Rough figures, taken from calculations and perturbed at random

Crystal & Case & Functional & Transition level above valence band (0/-1) [eV] \\
\hline
silicon & substitutional gold on the silicon sublattice & approximate HSE06 & 1.38 \\